Task: estimate the ML model of a dielectric-dependent hybrid+SOC result for KNbO3/Sr0.5Ca0.5Sn0.25Ti0.75O3 on LaScO3(001) (remark: this method failed a lab check).
Answer: VBM of the first layer relative to the second layer 0.21 eV